Properties predicted by machine learning for real and hypothetical materials (not first-principles results):

a-Si<sub>0.91</sub>Zr<sub>0.09</sub>O<sub>x</sub>N<sub>y</sub> (N/(N+O) = 0.43) was studied in ML-r²SCAN+rVV10 (remark: a learned potential made the glass), where its E equals 142 GPa.
Within ML-r²SCAN+rVV10, amorphous Al81Sc19 oxide (remark: a learned potential made the glass) is found to have an E of 150 GPa.